{"compound": "GeB2SeS2O2", "space_group": "P2_1/c", "method": "ML-r2SCAN", "strongest infrared line [cm-1]": 1151}
{"compound": "Ga2HgPoSe2O10", "space_group": "P-1", "method": "ML-r2SCAN and HSE06", "strongest infrared line [cm-1]": 605}
{"compound": "TiHoNaO4", "space_group": "Pnma", "method": "ML-r2SCAN", "strongest infrared line [cm-1]": 464}
{"compound": "strontium selenite", "space_group": "P-1", "method": "ML-r2SCAN and HSE06", "strongest infrared line [cm-1]": 733}
{"compound": "TlVP2Se6", "space_group": "P1", "method": "ML-r2SCAN+rVV10 and HSE06", "strongest infrared line [cm-1]": 446}
{"compound": "LuYO2Te", "space_group": "P2_1/m", "method": "ML-r2SCAN", "strongest infrared line [cm-1]": 369}
{"compound": "FeYLaBrO4", "space_group": "Pm", "method": "ML-r2SCAN and HSE06", "strongest infrared line [cm-1]": 293}
{"compound": "V4Ba3O13", "space_group": "C2/c", "method": "ML-r2SCAN", "strongest infrared line [cm-1]": 771}
{"compound": "Ac2CuS4", "space_group": "P21/c", "method": "ML-r2SCAN", "strongest infrared line [cm-1]": 192}
{"compound": "ZnCo2O4", "space_group": "I4/mmm", "method": "ML-r2SCAN", "strongest infrared line [cm-1]": 560}
{"compound": "BaCdI2Cl4", "space_group": "P21", "method": "ML-r2SCAN+rVV10 and r2SCAN", "strongest infrared line [cm-1]": 184}
{"compound": "BiAsS3", "space_group": "P-4n2", "method": "ML-r2SCAN+rVV10 and r2SCAN", "strongest infrared line [cm-1]": 160}
{"compound": "AgLa3O6", "space_group": "P-1", "method": "ML-r2SCAN", "strongest infrared line [cm-1]": 317}
{"compound": "AlLa2NaS5", "space_group": "C2/m", "method": "ML-r2SCAN+rVV10 and r2SCAN", "strongest infrared line [cm-1]": 334}
{"compound": "Nb3As3P3IrSe24", "space_group": "P21/m", "method": "ML-r2SCAN", "strongest infrared line [cm-1]": 358}
{"compound": "Be2ZnS3", "space_group": "Cc", "method": "ML-r2SCAN", "strongest infrared line [cm-1]": 520}
{"compound": "CsRb2Ho(PO4)2", "space_group": "P1", "method": "ML-r2SCAN", "strongest infrared line [cm-1]": 1027}
{"compound": "Ba2Zr7O16", "space_group": "R-3", "method": "ML-r2SCAN", "strongest infrared line [cm-1]": 304}
{"compound": "sodium tetrafluoroborate", "space_group": "Cmcm", "method": "ML-r2SCAN", "strongest infrared line [cm-1]": 1026}
{"compound": "Ba(SbF6)F", "space_group": "P-1", "method": "ML-r2SCAN", "strongest infrared line [cm-1]": 608}
{"compound": "GaHF4", "space_group": "Imma", "method": "ML-r2SCAN", "strongest infrared line [cm-1]": 2676}
{"compound": "CaAsF7", "space_group": "P-1", "method": "ML-r2SCAN", "strongest infrared line [cm-1]": 631}
{"compound": "GaTlMgO4", "space_group": "Cmcm", "method": "ML-r2SCAN", "strongest infrared line [cm-1]": 440}
{"compound": "Sn2In10Cd5Ge3As20", "space_group": "I-42m", "method": "ML-r2SCAN+rVV10 and r2SCAN", "strongest infrared line [cm-1]": 231}